Machine-learning estimates, not calculations

{"compound": "BiF₃(101) covered by Re(0001)", "method": "ML-predicted r2SCAN+rVV10", "remark": "this method failed a lab check: work of separation", "interface separation energy [J m-2]": 1.02}
{"compound": "F-43m InP(111)B on F-43m AlSb(111)A", "method": "ML-predicted r2SCAN+rVV10", "interface separation energy [J m-2]": 2.26}
{"compound": "Fd-3m Fe3O4(100) on P-6m2 ZrTe(10-10)", "method": "ML-predicted r2SCAN+rVV10", "interface separation energy [J m-2]": 0.76}
{"compound": "CuPd(110)/LaScO₃(001)", "method": "ML-predicted r2SCAN+rVV10", "remark": "this method failed a lab check: a work of adhesion's change between two substrates", "work of interfacial separation per unit area [J m-2]": 1.4}
{"compound": "NiSi₂(111) covered by TiRe(111)", "method": "ML-predicted r2SCAN+rVV10", "interface separation energy [J m-2]": 4.57}
{"compound": "Pd(001)/Ti₂N(111)", "method": "ML-predicted r2SCAN+rVV10", "remark": "this method has passed no lab check, and failed one on pairs that react", "work of interfacial separation per unit area [J m-2]": 4.03}
{"compound": "Pd₃Te₂(010) covered by TiC(100)", "method": "ML-predicted r2SCAN+rVV10", "interface separation energy [J m-2]": 1.73}
{"compound": "Nb₅Te₄(110) covered by Cu(100)", "method": "ML-predicted r2SCAN+rVV10", "interface separation energy [J m-2]": 1.53}
{"compound": "V₅Si₃(100) covered by IrO₂(110)", "method": "ML-predicted r2SCAN+rVV10", "interface separation energy [J m-2]": 5.69}
{"compound": "Fd-3m HfW2(111) on Im-3m Mo(100)", "method": "ML-predicted r2SCAN+rVV10", "interface separation energy [J m-2]": 5.4}
{"compound": "ScAl₃(111) covered by TaS₂(0001)", "method": "ML-predicted r2SCAN+rVV10", "interface separation energy [J m-2]": 1.8}
{"compound": "Pm-3m TaIr3(100) on Fm-3m NiSi2(111)", "method": "ML-predicted r2SCAN+rVV10", "interface separation energy [J m-2]": 4.56}
{"compound": "Pd₄S(110) covered by AuSn(10-10)", "method": "ML-predicted r2SCAN+rVV10", "interface separation energy [J m-2]": 2.64}
{"compound": "Ta₂Ni(110) covered by NbO(110)", "method": "ML-predicted r2SCAN+rVV10", "interface separation energy [J m-2]": 4.05}
{"compound": "YPt₃(100) covered by YB₄(110)", "method": "ML-predicted r2SCAN+rVV10", "interface separation energy [J m-2]": 4.13}
{"compound": "CaBr₂(110) covered by HfB₂(10-11)", "method": "ML-predicted r2SCAN+rVV10", "remark": "this method failed a lab check: work of separation", "interface separation energy [J m-2]": 0.45}